P-3m1 Ta2C(01-11) on Fm-3m SrSe(110) was studied in ML-r2SCAN+rVV10 with HSE06 band edges (remark: this method failed a lab check), where its n-SBH equals 0.47 eV.

Within ML-r2SCAN+rVV10 with HSE06 band edges, P63/mmc Re(0001) on Pnnm InS(010) (remark: this method failed a lab check) is found to have an n-SBH of 0.62 eV.

Within ML-r2SCAN+rVV10 with HSE06 band edges, an Al(100) [Fm-3m]/CaMg2Bi2(10-11) [P-3m1] Schottky contact (remark: this method failed a lab check) is found to have an n-SBH of 0.77 eV.

a Sn(110) [I41/amd]/Ga2O3(0001) [R-3c] Schottky contact was studied in ML-r2SCAN+rVV10 with HSE06 band edges (remark: this method failed a lab check), where its n-SBH equals 1.25 eV.

Within ML-r2SCAN+rVV10 with HSE06 band edges, a Ta2C(0001) [P-3m1]/Sr2Si(100) [Pnma] Schottky contact (remark: this method failed a lab check) is found to have an n-SBH of 0.12 eV.

a PdHg(110) [P4/mmm]/ZnTe(110) [F-43m] Schottky contact was studied in ML-r2SCAN+rVV10 with HSE06 band edges (remark: this method failed a lab check), where its n-SBH equals 1.25 eV.

a ScAl3(110) [Pm-3m]/RbLuS2(10-14) [R-3m] Schottky contact was studied in ML-r2SCAN+rVV10 with HSE06 band edges (remark: this method failed a lab check), where its n-SBH equals 0.60 eV.

Within ML-r2SCAN+rVV10 with HSE06 band edges, a Mo2C(010) [Pbcn]/HfO2(101) [P42/nmc] Schottky contact (remark: this method failed a lab check) is found to have an n-SBH of 2.25 eV.

a RuO2(100) [P42/mnm]/SiC(110) [F-43m] Schottky contact was studied in ML-r2SCAN+rVV10 with HSE06 band edges (remark: this method failed a lab check), where its n-SBH equals 1.13 eV.

Within ML-r2SCAN+rVV10 with HSE06 band edges, a Zr3AlN(010) [Cmcm]/PdSe2(001) [Pbca] Schottky contact (remark: this method failed a lab check) is found to have an n-SBH of 0.30 eV.

Within ML-r2SCAN+rVV10 with HSE06 band edges, a PdGa(100) [P213]/Al2TiO5(011) [Cmcm] Schottky contact (remark: this method failed a lab check) is found to have an n-SBH of 0.91 eV.

a Zr2Si(001) [I4/mcm]/BaO(100) [Fm-3m] Schottky contact was studied in ML-r2SCAN+rVV10 with HSE06 band edges (remark: this method failed a lab check), where its n-SBH equals -0.06 eV.

a W(100) [Im-3m]/MgTe(10-10) [P63mc] Schottky contact was studied in ML-r2SCAN+rVV10 with HSE06 band edges (remark: this method failed a lab check), where its n-SBH equals 1.33 eV.

Within ML-r2SCAN+rVV10 with HSE06 band edges, I4/mmm In(110) on Fm-3m SrF2(111) (remark: this method failed a lab check) is found to have an n-SBH of 3.13 eV.

a WSi2(001) [I4/mmm]/Ca2PI(10-14) [R-3m] Schottky contact was studied in ML-r2SCAN+rVV10 with HSE06 band edges (remark: this method failed a lab check), where its n-SBH equals 0.94 eV.

a Hf3Ge2(100) [P4/mbm]/MgCN2(01-12) [R-3m] Schottky contact was studied in ML-r2SCAN+rVV10 with HSE06 band edges (remark: this method failed a lab check), where its n-SBH equals 1.65 eV.

Within ML-r2SCAN+rVV10 with HSE06 band edges, a SrPd2(100) [Fd-3m]/Ba2BiSbO6(01-12) [R-3] Schottky contact, fit 3 (remark: this method failed a lab check) is found to have an n-SBH of 0.72 eV.

Within ML-r2SCAN+rVV10 with HSE06 band edges, Cmcm Pd3Te2(010) on Pnma BaCu2Se2(100) (remark: this method failed a lab check) is found to have an n-SBH of 1.13 eV.

a MoC(11-20) [P-6m2]/SrMg2N2(0001) [P-3m1] Schottky contact was studied in ML-r2SCAN+rVV10 with HSE06 band edges (remark: this method failed a lab check), where its n-SBH equals 1.18 eV.

Within ML-r2SCAN+rVV10 with HSE06 band edges, an Au(111) [Fm-3m]/ZnF2(100) [P42/mnm] Schottky contact (remark: this method failed a lab check) is found to have an n-SBH of 1.36 eV.

a Bi2Ru2O7(100) [Fd-3m]/Ca2GeO4(010) [Pnma] Schottky contact was studied in ML-r2SCAN+rVV10 with HSE06 band edges (remark: this method failed a lab check), where its n-SBH equals 2.06 eV.

a DyH2(111) [Fm-3m]/BN(100) [F-43m] Schottky contact was studied in ML-r2SCAN+rVV10 with HSE06 band edges (remark: this method failed a lab check; 4f levels left out), where its n-SBH equals 2.83 eV.

a MoTe2(001) [P21/m]/MnTe(0001) [P63/mmc] Schottky contact was studied in ML-r2SCAN+rVV10 with HSE06 band edges (remark: this method failed a lab check), where its n-SBH equals 0.46 eV.

Within ML-r2SCAN+rVV10 with HSE06 band edges, a Ca(100) [Fm-3m]/KZnF3(100) [Pm-3m] Schottky contact (remark: this method failed a lab check) is found to have an n-SBH of 0.54 eV.

a NbN(100) [Fm-3m]/KSnAs(10-10) [P63mc] Schottky contact was studied in ML-r2SCAN+rVV10 with HSE06 band edges (remark: this method failed a lab check), where its n-SBH equals 0.82 eV.

a Co(0001) [P63/mmc]/GeTe(100) [Fm-3m] Schottky contact was studied in ML-r2SCAN+rVV10 with HSE06 band edges (remark: this method failed a lab check), where its n-SBH equals 0.23 eV.

a PrMg2(100) [Fd-3m]/AlN(0001)A [P63mc] Schottky contact was studied in ML-r2SCAN+rVV10 with HSE06 band edges (remark: this method failed a lab check; 4f levels left out), where its n-SBH equals 2.55 eV.

a TaAs2(20-1) [C2/m]/Cu2CdSiSe4(010) [Pmn21] Schottky contact was studied in ML-r2SCAN+rVV10 with HSE06 band edges (remark: this method failed a lab check), where its n-SBH equals 0.64 eV.

Within ML-r2SCAN+rVV10 with HSE06 band edges, an Au(100) [Fm-3m]/Cu2HgSiSe4(010) [Pmn21] Schottky contact (remark: this method failed a lab check) is found to have an n-SBH of 0.16 eV.

a Nb3Sn(100) [Pm-3n]/BaTe3(001) [P-421m] Schottky contact was studied in ML-r2SCAN+rVV10 with HSE06 band edges (remark: this method failed a lab check), where its n-SBH equals 0.51 eV.

Within ML-r2SCAN+rVV10 with HSE06 band edges, a NbAu2(10-10) [P6/mmm]/MgNb2O6(100) [Pbcn] Schottky contact, fit 2 (remark: this method failed a lab check) is found to have an n-SBH of 0.56 eV.

Within ML-r2SCAN+rVV10 with HSE06 band edges, a Cu(111) [Fm-3m]/NaInS2(10-14) [R-3m] Schottky contact (remark: this method failed a lab check) is found to have an n-SBH of 0.37 eV.